Approximate values from a learned model for materials that may not exist (not calculations)

Li3HSe2O8 (C2/c), (11-1)-oriented surface, from the bulk band edges
functional: ML-DFT (r2SCAN)
ionization potential: 8.10 eV